## Hf5Si3 on α-Ga2O3(0001)
ML-r2SCAN with HSE06 band edges results
remark: this method failed a lab check
n-type SBH: 0.00 eV

## Ti3Au/β-Ga2O3(-201) stack
ML-r2SCAN with HSE06 band edges results
remark: this method failed a lab check
n-type SBH: -0.32 eV

## GdB2/Ge(001) stack
ML-r2SCAN with HSE06 band edges results
remark: this method failed a lab check; 4f levels left out
n-type SBH: 0.35 eV

## NbTe2/Si(110) stack
ML-r2SCAN with HSE06 band edges results
remark: this method failed a lab check
n-type SBH: 0.39 eV

## Ti3Sb/ZnO(0001) stack
ML-r2SCAN with HSE06 band edges results
remark: this method failed a lab check
n-type SBH: -0.68 eV

## Nb3Ge on SiGe(110)
ML-r2SCAN with HSE06 band edges results
remark: this method failed a lab check
n-type SBH: 0.55 eV

## RhSn2/α-Ga2O3(0001) stack
ML-r2SCAN with HSE06 band edges results
remark: this method failed a lab check
n-type SBH: 1.50 eV

## PtCoO2/AlGaAs2(001) stack
ML-r2SCAN with HSE06 band edges results
remark: this method failed a lab check
n-type SBH: 1.10 eV

## FeAs/Cd2SeTe(001) stack
ML-r2SCAN with HSE06 band edges results
remark: this method failed a lab check
n-type SBH: 0.18 eV

## PdSn3 on BAs(001)
ML-r2SCAN with HSE06 band edges results
remark: this method failed a lab check
n-type SBH: 1.32 eV

## ScNiGa2 on Si(001), with segregated Pt
ML-r2SCAN with HSE06 band edges results
remark: this method failed a lab check
n-type SBH: 0.32 eV

## Hf2Cu on Si(110)
ML-r2SCAN with HSE06 band edges results
remark: this method failed a lab check
n-type SBH: 0.33 eV

## NiAl/Si(111) stack, with interfacial S
ML-r2SCAN with HSE06 band edges results
remark: this method failed a lab check
n-type SBH: 0.41 eV

## EuSi2 on diamond(111)
ML-r2SCAN with HSE06 band edges results
remark: this method failed a lab check
n-type SBH: 4.02 eV

## HfAl3 on AlGaAs2(001)
ML-r2SCAN with HSE06 band edges results
remark: this method failed a lab check
n-type SBH: 0.73 eV

## YNi/AlGaN2(10-10) stack
ML-r2SCAN with HSE06 band edges results
remark: this method failed a lab check
n-type SBH: 1.81 eV

## CoGa3/β-Ga2O3(001) stack
ML-r2SCAN with HSE06 band edges results
remark: this method failed a lab check
n-type SBH: 0.84 eV

## ErAu/Ge(110) stack
ML-r2SCAN with HSE06 band edges results
remark: this method failed a lab check; 4f levels left out
n-type SBH: 0.49 eV

## WIr3/CdS(000-1) stack
ML-r2SCAN with HSE06 band edges results
remark: this method failed a lab check
n-type SBH: 0.42 eV

## Nb5Si3/GaN(10-10) stack
ML-r2SCAN with HSE06 band edges results
remark: this method failed a lab check
n-type SBH: 0.90 eV

## Mg2La on AlGaAs2(001)
ML-r2SCAN with HSE06 band edges results
remark: this method failed a lab check
n-type SBH: 0.55 eV

## Hf2Si on AlP(001)
ML-r2SCAN with HSE06 band edges results
remark: this method failed a lab check
n-type SBH: 0.50 eV

## HfPd3/AlN(000-1) stack
ML-r2SCAN with HSE06 band edges results
remark: this method failed a lab check
n-type SBH: 2.50 eV

## VB2/c-BN(110) stack
ML-r2SCAN with HSE06 band edges results
remark: this method failed a lab check
n-type SBH: 3.10 eV

## NbPd3 on ZnO(0001)
ML-r2SCAN with HSE06 band edges results
remark: this method failed a lab check
n-type SBH: -0.54 eV

## LaPd3/Si(001) stack, with interfacial Al
ML-r2SCAN with HSE06 band edges results
remark: this method failed a lab check
n-type SBH: 0.53 eV

## NbCrN/GaN(000-1) stack
ML-r2SCAN with HSE06 band edges results
remark: this method failed a lab check
n-type SBH: 0.89 eV

## VRh/ZnS(001) stack
ML-r2SCAN with HSE06 band edges results
remark: this method failed a lab check
n-type SBH: 1.11 eV

## PdCoO2/Si(001) stack, with interfacial Pd
ML-r2SCAN with HSE06 band edges results
remark: this method failed a lab check
n-type SBH: 0.41 eV

## Nb2AlC/AlP(001) stack
ML-r2SCAN with HSE06 band edges results
remark: this method failed a lab check
n-type SBH: 0.44 eV

## ZrZn on β-Ga2O3(-201)
ML-r2SCAN with HSE06 band edges results
remark: this method failed a lab check
n-type SBH: -0.24 eV

## NbTe2/Si(111) stack
ML-r2SCAN with HSE06 band edges results
remark: this method failed a lab check
n-type SBH: 0.39 eV